Machine-learning estimates, not calculations

estimated r2SCAN+rVV10 gives cubic RhSi (100)/hexagonal AuSn (101̄1) a work per unit area to separate the interface into two free surfaces of 1.8 J/m2.
estimated r2SCAN+rVV10 predicts that TaN (112̄0) (P6̄m2)/trigonal V₆C₅ (0001) has a work per unit area to separate the interface into two free surfaces of 4.42 J/m2.
estimated r2SCAN+rVV10 predicts that P3121 B2O3(01-11) on P-4m2 AlInAs2(100) [zincblende (110)] has a work per unit area to separate the interface into two free surfaces of 0.25 J/m2.
estimated r2SCAN+rVV10 predicts that hexagonal Hf₅Ge₃ (0001)/cubic ZnS (111)A (remark: this method failed a lab check: work of separation) has a work per unit area to separate the interface into two free surfaces of 2.32 J/m2.
estimated r2SCAN+rVV10 predicts that cubic Pd₃Sn (100)/tetragonal PaAs₂ (001) has a work per unit area to separate the interface into two free surfaces of 3.06 J/m2.
estimated r2SCAN+rVV10 gives orthorhombic Nb₂C (100)/trigonal SnS₂ (0001) (remark: this method failed a lab check: work of separation) a work per unit area to separate the interface into two free surfaces of 2.93 J/m2.
estimated r2SCAN+rVV10 gives bct In (101)/orthorhombic inverse perovskite Sr₃SiO (010) (remark: this method failed a lab check: work of separation) a work per unit area to separate the interface into two free surfaces of 1.2 J/m2.
estimated r2SCAN+rVV10 gives Ni (111) bonded to B₂O₃ (011̄1) (remark: this method failed a lab check: a work of adhesion's change between two substrates) a reversible work per unit area to separate the interface into two free surfaces of 0.64 J/m2.